crystal & method & remark & density [g/cm³] \\
\hline
amorphous Si76Ta8Al12W4 & ML-r2SCAN & a learned potential made the glass & 5.0 \\
amorphous Ta45B25Cr30 & ML-r2SCAN & a learned potential made the glass & 12.5 \\
amorphous Fe70Al16Ca14 oxide & ML-r2SCAN+rVV10 & a learned potential made the glass & 4.5 \\
melt-quenched amorphous indium-antimony-tellurium-selenium (15 at.% In, 44 at.% Sb, 4 at.% Te and 37 at.% Se) & ML-r2SCAN+rVV10 & a learned potential made the glass & 5.7 \\
melt-quenched amorphous In-Ta-O (cation ratio In:Ta = 61:39) & ML-r2SCAN+rVV10 & a learned potential made the glass & 7.5 \\
amorphous Y$_2$O$_3$–Ga$_2$O$_3$–In$_2$O$_3$ (77 mol% Y$_2$O$_3$, 19 mol% Ga$_2$O$_3$, 4 mol% In$_2$O$_3$) & ML-r2SCAN+rVV10 & a learned potential made the glass & 5.2 \\
melt-quenched amorphous Ta-Si-Hf-O (cation ratio Ta:Si:Hf = 43:38:19) & ML-r2SCAN+rVV10 & a learned potential made the glass & 5.7 \\
melt-quenched amorphous (Te0.43Zr0.44Si0.13)O2 & ML-r2SCAN+rVV10 & a learned potential made the glass & 5.0 \\
amorphous Al60Pt40 oxide & ML-r2SCAN+rVV10 & a learned potential made the glass & 5.6 \\
amorphous Ge15Ga5Te80 & ML-r2SCAN+rVV10 & a learned potential made the glass & 5.5 \\
amorphous Ca80Ti6Ta7P7 & ML-r2SCAN & a learned potential made the glass & 2.1 \\
amorphous Ti61Zr39 & ML-r2SCAN & a learned potential made the glass & 5.5 \\
melt-quenched amorphous (Zr0.93Te0.05Ge0.02)O2 & ML-r2SCAN+rVV10 & a learned potential made the glass & 5.5 \\
amorphous Ni41Al24P13Fe22 & ML-r2SCAN & a learned potential made the glass & 6.5 \\
melt-quenched amorphous ITZO (Sn:Zn:In = 36:33:31) & ML-r2SCAN+rVV10 & a learned potential made the glass & 6.5 \\
melt-quenched amorphous Hf36Zr1.5O37.5N25 & ML-r2SCAN+rVV10 & a learned potential made the glass & 9.9 \\
melt-quenched amorphous In-B-Sn-Ge-O (cation ratio In:B:Sn:Ge = 60:19:11:10) & ML-r2SCAN+rVV10 & a learned potential made the glass & 6.0 \\
amorphous Ge61Zn21Sn18 oxide & ML-r2SCAN+rVV10 & a learned potential made the glass & 4.9 \\
melt-quenched amorphous Al-Si-Ti-O (cation ratio Al:Si:Ti = 65:29:6) & ML-r2SCAN+rVV10 & a learned potential made the glass & 2.9 \\
melt-quenched amorphous (Zr0.56Si0.3Hf0.14)O2 & ML-r2SCAN+rVV10 & a learned potential made the glass & 5.1 \\
amorphous iron-zirconium-phosphorus (62 at.% Fe, 27 at.% Zr and 11 at.% P) & ML-r2SCAN & a learned potential made the glass & 7.0 \\
amorphous Ir64Y36 oxide & ML-r2SCAN+rVV10 & a learned potential made the glass & 7.6 \\
melt-quenched amorphous B-doped TiO2 (21 cation % B) & ML-r2SCAN+rVV10 & a learned potential made the glass & 3.6 \\
melt-quenched amorphous Si31.9Al7.5O32.2N28.5 & ML-r2SCAN+rVV10 & a learned potential made the glass & 2.8 \\
amorphous As36Se64 & ML-r2SCAN+rVV10 & a learned potential made the glass & 4.4 \\
melt-quenched amorphous germanium-selenium-sulfur (56 at.% Ge, 23 at.% Se and 21 at.% S) & ML-r2SCAN+rVV10 & a learned potential made the glass & 4.4 \\
melt-quenched amorphous antimony-tellurium (39 at.% Sb and 61 at.% Te) & ML-r2SCAN+rVV10 & a learned potential made the glass & 5.9 \\
melt-quenched amorphous Nb-Sr-O (cation ratio Nb:Sr = 66:34) & ML-r2SCAN+rVV10 & a learned potential made the glass & 4.5 \\
melt-quenched amorphous germanium-arsenic-tellurium-selenium (43 at.% Ge, 6 at.% As, 23 at.% Te and 28 at.% Se) & ML-r2SCAN+rVV10 & a learned potential made the glass & 5.0 \\
amorphous Ta47Si33Hf20 oxide & ML-r2SCAN+rVV10 & a learned potential made the glass & 6.0 \\
amorphous cobalt-chromium-boron (67 at.% Co, 5 at.% Cr and 28 at.% B) & ML-r2SCAN & a learned potential made the glass & 8.0 \\
amorphous Fe60P30Ge10 & ML-r2SCAN & a learned potential made the glass & 6.7 \\